Approximate values from a learned model for real and hypothetical materials (not calculations)

When a PtSi/Cd2SeTe(110) stack is calculated with ML-r2SCAN, the specific interface energy γ_i is 0.8 J/m². We ran ML-r2SCAN on an Yb3Ge5/InP(001) stack and found that its specific interface energy γ_i is 0.2 J/m². When an ErAs/InGaP2(001) stack is calculated with ML-r2SCAN, the specific interface energy γ_i is 0.3 J/m². We ran ML-r2SCAN on an Yb3Si5/GaP(110) stack and found that its specific interface energy γ_i is 0.0 J/m². We ran ML-r2SCAN on Er3Si5 on O-terminated diamond(111) and found that its specific interface energy γ_i is -6.0 J/m². When HfSn on ZnS(001) is calculated with ML-r2SCAN, the specific interface energy γ_i is -0.1 J/m². When ErBi on InAlP2(001) is calculated with ML-r2SCAN, the specific interface energy γ_i is -0.1 J/m². When a GdB6/InAlAs2(110) stack is calculated with ML-r2SCAN, the specific interface energy γ_i is 0.9 J/m². When a Ni2Ge/β-Ga2O3(100) stack is calculated with ML-r2SCAN, the specific interface energy γ_i is 1.8 J/m². We ran ML-r2SCAN on TiNi3 on ZnO(000-1) and found that its specific interface energy γ_i is -0.5 J/m². When an Au2Pb/AlGaN2(000-1) stack is calculated with ML-r2SCAN, the specific interface energy γ_i is 1.6 J/m². We ran ML-r2SCAN on a WGe2/Si(111) stack, with Te segregated at the interface and found that its specific interface energy γ_i is 1.2 J/m². When a ZrNi2Ga/BP(001) stack is calculated with ML-r2SCAN, the specific interface energy γ_i is 0.8 J/m². We ran ML-r2SCAN on a Ta5As4/CdS(10-10) stack and found that its specific interface energy γ_i is 0.7 J/m². We ran ML-r2SCAN on a TiNi3/AlGaN2(0001) stack and found that its specific interface energy γ_i is 1.7 J/m². We ran ML-r2SCAN on a HfN/Si(111) stack, with Ba segregated at the interface and found that its specific interface energy γ_i is 1.0 J/m².